At the ML-r²SCAN+rVV10 level, K$_{4}$Bi$_{3}$I$_{3}$Cl$_{12}$ (space group No. 12) shows a bulk modulus of 14.9 GPa.

At the ML-r²SCAN+U+rVV10 level, Mg$_{3}$BeV$_{8}$F$_{48}$ (space group No. 2) shows a modulus of rigidity (G) of 13.6 GPa.

At the ML-r2SCAN level, a-HfO$_{2}$ with a crystalline Ag$_{3}$HfN$_{4}$ metal gate (remark: a learned potential made the glass) shows an unrelaxed W$_{ad}$ of 1.70 J/m2.

At the ML-r²SCAN with HSE06's shift level, amorphous Zr78Te18S4 oxide (remark: a learned potential made the glass; this method failed a lab check) shows an estimated Tauc bandgap E$_{g}$ of 4.32 eV.

According to ML-HSE06, Cs$_{2}$RbPa$_{3}$Cl$_{18}$ (space group No. 166) has an estimated electronic band gap of 4.07 eV.

According to ML-r²SCAN+rVV10 with HSE06 band edges, monolayer phosphorene in contact with Ru(0001) (remark: this method failed a lab check) has an n-SBH of 0.51 eV.

According to an ML model of the study of a defect (r²SCAN, against HSE06's band edges), an interstitial H atom in Al$_{7}$BN$_{8}$ (space group No. 8) (remark: further charges may be stable) has a defect formation energy E$_{f}$ (E$_{F}$ at midgap, most favorable chemical potentials) of 1.27 eV.

According to ML-r2SCAN, a (201) slab of CrTi$_{3}$S$_{6}$ (space group No. 21) has a surface formation energy of 0.59 J/m2.

At the ML-r²SCAN+U level, MgBi$_{2}$BPO$_{10}$ (space group No. 4) shows a valence-band hole effective mass of 4.5 m_e.

According to ML-r2SCAN, a (010) slab of CuAsO$_{2}$ (space group No. 57) has a valence band maximum below the vacuum level of 5.01 eV.

According to ML-r2SCAN, the (20-23) surface of CuNi2SnTe2 (space group P63/mmc) has a surface formation energy of 0.57 J/m2.

According to ML-r²SCAN with HSE06 band edges, Ag on Zn's site in Cu2ZnSiTeS3 (space group Cm) (in the growth that favours it most) (remark: further charges may be stable) has a defect formation energy at mid-gap of -0.16 eV.

According to ML-r²SCAN+rVV10, BaBr$_{2}$(001) on AlAs(110) (remark: this method failed a lab check) has a separation work of 0.42 J/m2.

According to ML-r2SCAN, Y2IrPtSi4 (space group Amm2) has a free-carrier plasma frequency of 4.78 eV.

According to ML-HSE06 + spin-orbit coupling, In0.375Al0.625As/InAs on GaSb(001) (remark: this method failed a lab check) has a conduction band offset E$_{c}$(InAs) − E$_{c}$(In$_{0.375}$Al$_{0.625}$As) of -0.77 eV.

According to ML-r2SCAN, a (310) slab of Sr$_{5}$Ag$_{2}$Zn (space group No. 140) has a work function φ of 2.67 eV.

At the ML-r2SCAN level, Hf$_{2}$AlFeNi$_{3}$Rh (space group No. 194) shows a bulk modulus of 182 GPa.

According to ML-r2SCAN, InCrGe2O5 (space group #187) has a bulk modulus of 85 GPa.

According to ML-r²SCAN+rVV10 with HSE06 band edges, an Al(100)/IrF$_{3}$(01-12) stack (remark: this method failed a lab check) has an n-SBH of 2.18 eV.

At the ML-r²SCAN with HSE06 band edges level, a Se-on-Ca antisite in ordered CaTe$_{0.5}$Se$_{0.5}$ (space group No. 122) (growth conditions giving the lowest defect formation energy) (remark: further charges may be stable) shows a defect formation energy at mid-gap of 2.04 eV.

According to ML-r2SCAN, TiY$_{2}$C$_{3}$ (space group No. 139) has an estimated electronic band gap of 0.00 eV.

At the ML-r²SCAN+rVV10 level, YNbPd$_{2}$Se$_{5}$ (space group No. 164) shows a bulk modulus of 61 GPa.

At the ML-r2SCAN level, a (110) slab of Zr$_{2}$In (space group No. 139) shows a work function φ of 4.00 eV.

According to ML-r2SCAN, a (130) slab of ordered Na$_{0.5}$Li$_{0.5}$YF$_{4}$ (space group No. 63) has a valence band maximum below the vacuum level of 8.50 eV.

At the ML-r2SCAN level, LaY2Mg3NiIr2 (space group Amm2) shows a formation enthalpy of -0.55 eV atom⁻¹.

At the ML-r²SCAN+rVV10 level, a (010) slab of ordered K$_{0.5}$Li$_{0.5}$F (space group No. 15) shows a surface formation energy of 0.43 J/m2.

According to ML-r²SCAN+rVV10, amorphous Ge$_{30}$P$_{9}$S$_{32}$Sb$_{29}$ (remark: a learned potential made the glass) has a Young's modulus E of 34.3 GPa.

At the ML-r2SCAN level, CaAu$_{3}$InGa (space group No. 11) shows a free-carrier plasma frequency of 4.63 eV.

At the ML-r2SCAN level, Ra$_{3}$MgTa$_{2}$O$_{9}$ (space group No. 164) shows a valence-band hole effective mass of 2.30 m_e.

According to ML-r²SCAN+rVV10, K2CaMgBi2 (space group C2/c) has a formation enthalpy of -0.71 eV atom⁻¹.

At the ML-r²SCAN+rVV10 level, Ba$_{5}$Bi$_{2}$O$_{2}$ (space group No. 46) shows a valence-band hole effective mass of 0.63 m_e.

According to ML-r²SCAN+rVV10, without spin-orbit coupling, averaged at 300 K, over all directions, RbSc$_{2}$AgS$_{4}$ (space group No. 63) has a mean hole effective mass m$_{h}$* of 0.74 m_e.